Estimates for ideal, clean interfaces

When cubic LaBi(100) grown on monoclinic MoO$_2$(10$\bar{1}$) is calculated with estimated r²SCAN+rVV10, the interfacial work of separation is 1.35 J m-2. When orthorhombic Sr$_3$SiO(100) grown on rhombohedral InSe(0001) is calculated with estimated r²SCAN+rVV10, the interfacial work of separation is 0.75 J m-2. When P21/c LaTaO4(100) on Pm-3m RbCaF3(110) is calculated with estimated r²SCAN+rVV10, the interfacial work of separation is 0.82 J m-2. When R-3m HgIn(11-20) on P63/mmc Mg(10-10) is calculated with estimated r²SCAN+rVV10, the interfacial work of separation is 1.34 J m-2. When cubic PbSe(100) grown on tetragonal ZnIn$_2$Te$_4$(100) is calculated with estimated r²SCAN+rVV10, the interfacial work of separation is 0.25 J m-2. We ran estimated r²SCAN+rVV10 on trigonal GeO$_2$(10$\bar{1}$1) grown on rhombohedral BaTiF$_6$(01$\bar{1}$2) and found that its interfacial work of separation is 1.23 J m-2. We ran estimated r²SCAN+rVV10 on I4/mcm Mo5Si3(110) on I23 Bi12SiO20(100) (remark: this method failed a lab check: work of separation) and found that its interfacial work of separation is 2.21 J m-2. When cubic FeNi$_3$(110) grown on tetragonal MnPt(110) is calculated with estimated r²SCAN+rVV10, the interfacial work of separation is 3.92 J m-2. When the GaN(11$\bar{2}$0) (wurtzite type)/Ca(111) interface is calculated with estimated r²SCAN+rVV10 (remark: this method failed its lab check), the interfacial work of separation is 2.14 J m-2. We ran estimated r²SCAN+rVV10 on cubic SrHg(111) grown on tetragonal TiAl$_3$(101) and found that its interfacial work of separation is 1.95 J m-2. When cubic HfN(100) grown on monoclinic NdS$_2$(010) is calculated with estimated r²SCAN+rVV10 (remark: this method failed a lab check: work of separation), the interfacial work of separation is 1.41 J m-2. When I-42d CuPN2(110) on R-3m YOF(0001) is calculated with estimated r²SCAN+rVV10, the interfacial work of separation is 0.56 J m-2. We ran estimated r²SCAN+rVV10 on the TaN-terminated TaN(0001) (ε-TaN structure)/Ir(111) interface (remark: this method has passed no lab check, and failed one on pairs that react) and found that its interfacial work of separation is 3.09 J m-2. When Pbca ZnSb(100) on Fm-3m BaO(100) is calculated with estimated r²SCAN+rVV10, the interfacial work of separation is 0.4 J m-2. When P63/mmc Re(0001) on R-3m Ba3P2O8(0001) is calculated with estimated r²SCAN+rVV10 (remark: this method failed a lab check: work of separation), the interfacial work of separation is 0.61 J m-2. When Cmcm CrB(111) on P4/mmm TiAl(110) is calculated with estimated r²SCAN+rVV10, the interfacial work of separation is 4.07 J m-2. We ran estimated r²SCAN+rVV10 on Ce(001) on Ca-ended CaTiO3(010) (orthorhombic perovskite structure) (remark: this method failed a lab check: a work of adhesion's change between two substrates) and found that its interfacial work of separation is 1.31 J m-2. We ran estimated r²SCAN+rVV10 on cubic TbAs(100) grown on hexagonal MoSe$_2$(0001) (remark: this method failed a lab check: work of separation) and found that its interfacial work of separation is 0.42 J m-2. We ran estimated r²SCAN+rVV10 on Sr(001) on WB(110) (α-MoB structure) (remark: this method has passed no lab check, and failed one on pairs that react) and found that its interfacial work of separation is 1.94 J m-2. We ran estimated r²SCAN+rVV10 on cubic Li(110) grown on orthorhombic SnWO$_4$(010) (remark: this method failed a lab check: work of separation) and found that its interfacial work of separation is 2.07 J m-2. We ran estimated r²SCAN+rVV10 on cubic TiC(100) grown on orthorhombic AuSn$_4$(110) and found that its interfacial work of separation is 1.45 J m-2. We ran estimated r²SCAN+rVV10 on hexagonal Ti$_2$GaC(0001) grown on orthorhombic CaZrO$_3$(100) (remark: this method failed a lab check: work of separation) and found that its interfacial work of separation is 2.56 J m-2. We ran estimated r²SCAN+rVV10 on the Ta$_2$Si(112) (CuAl2 type)/Ga(010) interface (remark: this method has passed no lab check, and failed one on pairs that react) and found that its interfacial work of separation is 2.9 J m-2. When the ScN(001) (rock salt type)/TiAl(101) interface is calculated with estimated r²SCAN+rVV10 (remark: this method failed its lab check), the interfacial work of separation is 1.44 J m-2. We ran estimated r²SCAN+rVV10 on rhombohedral As(0001) grown on orthorhombic ScAlN$_2$(010) [wurtzite (10-10)] (remark: this method failed a lab check: work of separation) and found that its interfacial work of separation is 1.03 J m-2. When trigonal La$_2$O$_3$(01$\bar{1}$1) grown on tetragonal Bi$_2$O$_2$Te(101) is calculated with estimated r²SCAN+rVV10, the interfacial work of separation is 0.8 J m-2. We ran estimated r²SCAN+rVV10 on Pm-3m MgAu(110) on P4/nmm BaHBr(001) (remark: this method failed a lab check: work of separation) and found that its interfacial work of separation is 0.38 J m-2. We ran estimated r²SCAN+rVV10 on orthorhombic SrNbO$_3$(010) grown on orthorhombic Cr$_3$C$_2$(001) and found that its interfacial work of separation is 3.56 J m-2. When cubic CoAl(110) grown on hexagonal La$_{10}$Si$_8$O$_3$(10$\bar{1}$0) is calculated with estimated r²SCAN+rVV10, the interfacial work of separation is 2.51 J m-2. We ran estimated r²SCAN+rVV10 on cubic NdCd(110) grown on cubic LaPd$_3$(100) and found that its interfacial work of separation is 3.12 J m-2. When Tl(0001) on TiB(210) (FeB structure) is calculated with estimated r²SCAN+rVV10 (remark: this method has passed no lab check, and failed one on pairs that react), the interfacial work of separation is 1.68 J m-2. When P21/c ZrO2(110) on P-3m1 ZrS2(0001) is calculated with estimated r²SCAN+rVV10, the interfacial work of separation is 0.49 J m-2.